Estimates for ideal, clean interfaces

compound & method & remark & work of separation [J/m²] \\
\hline
AgCuS(001)/AlP(111)B stack & ML-estimated r2SCAN+rVV10 & - & 2.4 \\
Pnma Ni2Si(001) on P-62m Pt2Ge(11-21) & ML-estimated r2SCAN+rVV10 & - & 3.24 \\
Li(100)/AlGaN$_{2}$(010) [wurtzite (10-10)] stack & ML-estimated r2SCAN+rVV10 & this method failed a lab check: work of separation & 1.85 \\
AuZn(110)/Pt$_{2}$Ge(10$\bar{1}$0) stack & ML-estimated r2SCAN+rVV10 & - & 2.81 \\
cubic La(100)/AlGaN$_{2}$(010) [wurtzite (10-10)] stack & ML-estimated r2SCAN+rVV10 & this method failed a lab check: work of separation & 2.53 \\
Fe$_{2}$O$_{3}$(10$\bar{1}$1)/BaTe(100) stack & ML-estimated r2SCAN+rVV10 & - & 1 \\
Pm(0001)/CsAgO(110) stack & ML-estimated r2SCAN+rVV10 & this method failed a lab check: work of separation & 1.79 \\
BaCl$_{2}$(001)/RbDyO$_{2}$(10$\bar{1}$4) stack & ML-estimated r2SCAN+rVV10 & - & 0.64 \\
P63/mmc Sr(0001) on Fm-3m Li2Se(111) & ML-estimated r2SCAN+rVV10 & this method failed a lab check: work of separation & 0.58 \\
Co$_{2}$MnSi(110)/TlCl(100) stack & ML-estimated r2SCAN+rVV10 & this method failed a lab check: work of separation & 0.56 \\
HfB$_{2}$(10$\bar{1}$1)/BiPO$_{4}$(10$\bar{1}$0) stack & ML-estimated r2SCAN+rVV10 & this method failed a lab check: work of separation & 1.59 \\
Cu(100)/CuAu(101) stack & ML-estimated r2SCAN+rVV10 & - & 3.21 \\
cubic TaN(100)/AlF$_{3}$(01$\bar{1}$2) stack & ML-estimated r2SCAN+rVV10 & this method failed a lab check: work of separation & 0.71 \\
I4/mmm In(110) on Pmn21 Cu2HgSiSe4(010) & ML-estimated r2SCAN+rVV10 & this method failed a lab check: work of separation & 0.41 \\
Ag(001) on Ti-ended Ti3SiC2(0001) (312 MAX structure) & ML-estimated r2SCAN+rVV10 & this method has passed no lab check, and failed one on pairs that react & 3.29 \\
cubic GaN(110)/cubic La$_{2}$O$_{3}$(110) stack & ML-estimated r2SCAN+rVV10 & - & 1.39 \\